# Values estimated by a neural network for materials that may not exist (not simulated directly)

| crystal | space group | method | reflectivity at 550 nm [%] |
|---|---|---|---|
| tetragonal Sr3YNbCu3 | I4/mmm | ML-r²SCAN | 51.2 |
| BaPd4Al5 | P-3m1 | ML-r²SCAN | 59.6 |
| rhombohedral In3Sn4Bi6Au3 | R-3m | ML-r2SCAN+rVV10 | 77.4 |
| Ti3Pd3Zn | Cmcm | ML-r²SCAN | 52.5 |
| monoclinic CaPdZn3 | P2_1/m | ML-r²SCAN | 71.3 |
| hexagonal PrEr6In3Ni7 | P6/mmm | ML-r²SCAN | 53.6 |
| Ag2Y2Pt2S | Pbam | ML-r2SCAN+rVV10 | 44.8 |
| tetragonal TaAuGa2 | P4/mmm | ML-r²SCAN | 49.1 |
| tetragonal Zr4Ta3Ga12Ni9 | P4/mmm | ML-r²SCAN | 50.9 |
| tetragonal AgCuHgGaS4 | I-4 | ML-r²SCAN | 16.2 |
| monoclinic Y3Ni3Ge | C2/m | ML-r²SCAN | 53.6 |
| ZrNiRhGa | F-43m | ML-r²SCAN | 44.0 |
| rhombohedral Ti2Mn3Ru | R-3m | ML-r²SCAN | 59.0 |
| trigonal Y2AuSe | P-3m1 | ML-r²SCAN | 41.1 |
| orthorhombic Y3Te16Pd21 | Imma | ML-r²SCAN | 47.7 |
| orthorhombic Ba5Ca10Zr5Ir3Rh2 | Pmmm | ML-r²SCAN | 49.7 |
| tetragonal La6Ga2Cu4As4RuRh3 | P-4m2 | ML-r²SCAN | 47.2 |
| tetragonal ordered Nb1.5Ta0.5Zn | P4/mmm | ML-r²SCAN | 56.0 |
| tetragonal BaAu2Te4 | P4_2/mnm | ML-r2SCAN+rVV10 | 42.1 |
| hexagonal Ti4AuC2Sb | P-6m2 | ML-r²SCAN | 48.3 |
| rhombohedral CoTa2Cr8Al | R3m | ML-r²SCAN | 63.1 |
| orthorhombic Au6ZnAl2 | Immm | ML-r²SCAN | 76.9 |
| cubic CaGa4Sn | F-43m | ML-r²SCAN | 83.0 |
| tetragonal VAl6Ge | P4/mmm | ML-r²SCAN | 66.0 |